Al$_{2}$SnSb (aluminum tin antimonide) in Cmcm, #63 by ML-r²SCAN -> reflectivity (633 nm) 53.3 %